These calculated values have been blurred a little, so none is exact

zinc-blende InP (space group F-43m), V_P-S_P pair / approximate HSE06 hybrid DFT / binding energy Eb (S_P (q = +1) + V_P (q = +1) ⇌ (S_P-V_P) (q = +2), positive if bound): 0.06 eV